Learned estimates of DFT results for real and hypothetical materials (not simulated directly):

We ran ML-r2SCAN+rVV10 on a-Sb43As17Se40 (remark: a learned potential made the glass) and found that its energy of formation ΔE_f is -0.1 eV/atom.
When amorphous 51.6TiO2–38.5PbO–9.9Nb2O5 (mol%) is calculated with ML-r2SCAN+rVV10 (remark: a learned potential made the glass), the energy of formation ΔE_f is -2.7 eV/atom.
When amorphous 52.4SnO2–12.8Ga2O3–25.6HfO2–9.1In2O3 (mol%) is calculated with ML-r2SCAN+rVV10 (remark: a learned potential made the glass), the energy of formation ΔE_f is -2.2 eV/atom.
When amorphous 77TiO2–23TeO2 (mol%) is calculated with ML-r2SCAN+rVV10 (remark: a learned potential made the glass), the energy of formation ΔE_f is -2.8 eV/atom.